Surrogate-model predictions

- cubic ZrRu(100)/cubic Fe3Si(110) junction: estimated r²SCAN+rVV10 work of separation 4.42 J/m²
- cubic PrB6(111)/hexagonal WC(10-11) junction: estimated r²SCAN+rVV10 work of separation 3.1 J/m²
- monoclinic Ga2Se3(010)/cubic CdTe(110) junction: estimated r²SCAN+rVV10 work of separation 0.4 J/m²
- Mo(110) on top of C40-type TaSi2(0001): estimated r²SCAN+rVV10 (remark: this method has passed no lab check, and failed one on pairs that react) work of separation 4.88 J/m²
- monoclinic Ta2O5(100)/orthorhombic CrSBr(001) junction: estimated r²SCAN+rVV10 work of separation 0.28 J/m²
- cubic LaTe(100)/hexagonal WN(10-10) junction: estimated r²SCAN+rVV10 work of separation 2.05 J/m²
- monoclinic TaSb2(20-1)/monoclinic TaAs2(20-1) junction: estimated r²SCAN+rVV10 work of separation 1.23 J/m²
- Pm-3m Ni3Si(100) on P4/mbm Nb3Si2(100): estimated r²SCAN+rVV10 work of separation 5.14 J/m²
- P63/mmc Be(0001) on Pm-3m BaZrO3(110): estimated r²SCAN+rVV10 (remark: this method failed a lab check: work of separation) work of separation 1.61 J/m²
- Pm-3m TbHg(110) on Cmcm NbB(010): estimated r²SCAN+rVV10 work of separation 3.23 J/m²
- Ba(110) on Ta-ended TaN(10−11) (tungsten carbide structure): estimated r²SCAN+rVV10 (remark: this method has passed no lab check, and failed one on pairs that react) work of separation 1.97 J/m²
- cubic CdO(100)/orthorhombic KO(110) junction: estimated r²SCAN+rVV10 work of separation 0.66 J/m²
- cubic VN(100)/orthorhombic InBr(010) junction: estimated r²SCAN+rVV10 (remark: this method failed a lab check: work of separation) work of separation 0.49 J/m²
- cubic Yb(111)/monoclinic TaAs2(20-1) junction: estimated r²SCAN+rVV10 work of separation 2.33 J/m²
- Pm-3m PrCd(110) on I4mm BaSrTi2O6(100) [perovskite (110)]: estimated r²SCAN+rVV10 (remark: this method failed a lab check: work of separation) work of separation 1.96 J/m²
- cubic ScPt3(100)/hexagonal Lu(0001) junction: estimated r²SCAN+rVV10 work of separation 5.14 J/m²
- cubic CoAl(110)/cubic Co2MnGa(110) junction: estimated r²SCAN+rVV10 work of separation 5.03 J/m²
- RuAl(110) on top of caesium chloride-type RuSi(110): estimated r²SCAN+rVV10 (remark: this method has passed no lab check, and failed one on pairs that react) work of separation 4.42 J/m²
- cubic PrB6(111)/hexagonal K3As(10-10) junction: estimated r²SCAN+rVV10 (remark: this method failed a lab check: work of separation) work of separation 0.75 J/m²
- tetragonal MnIr(110)/monoclinic Zn2V2O7(111) junction: estimated r²SCAN+rVV10 (remark: this method failed a lab check: work of separation) work of separation 2.07 J/m²
- hexagonal YCu5(10-10)/trigonal HfS2(0001) junction: estimated r²SCAN+rVV10 (remark: this method failed a lab check: work of separation) work of separation 1.5 J/m²
- Pm-3m Ni3Si(111) on Im-3m Mo(110): estimated r²SCAN+rVV10 work of separation 4.85 J/m²
- cubic YPt3(100)/orthorhombic Ca2SiO4(100) junction: estimated r²SCAN+rVV10 (remark: this method failed a lab check: work of separation) work of separation 1 J/m²
- orthorhombic BiCuS2(001)/cubic NaCl(100) junction: estimated r²SCAN+rVV10 work of separation 0.24 J/m²